# Learned estimates of DFT results for materials that may not exist

ML-DFT-HSE06 run on trigonal KSeO3F in P-3m1, No. 164 finished: predicted band gap with spin-orbit coupling = 5.65 eV
ML-r2SCAN+rVV10 run on monoclinic CsUO3Cl in P21/m, No. 11 finished: predicted band gap with spin-orbit coupling = 1.73 eV
ML-DFT-r2SCAN run on orthorhombic thorium zirconium tungsten sulfide ThZrW9S13 in Pmma, No. 51 finished: predicted band gap with spin-orbit coupling = 0.61 eV
ML-GW (G0W0@HSE06) run on monoclinic lithium copper zirconium sulfide Li2Cu2ZrS4 in C2/m, No. 12 finished: predicted band gap with spin-orbit coupling = 1.05 eV
ML-DFT-r2SCAN run on orthorhombic Zr6Au5Ga intermetallic in Immm, No. 71 finished: predicted band gap with spin-orbit coupling = 0.00 eV
ML-r2SCAN+rVV10 run on GaPaH2Cl8 in P-1 finished: predicted band gap with spin-orbit coupling = 1.79 eV
ML-DFT-r2SCAN run on Ca8ZnGaAu in P2/m finished: predicted band gap with spin-orbit coupling = 0.00 eV
ML-DFT-HSE06 run on monoclinic silver gold fluoride Ag4AuF7 in C2/m, No. 12 finished: predicted band gap with spin-orbit coupling = 1.95 eV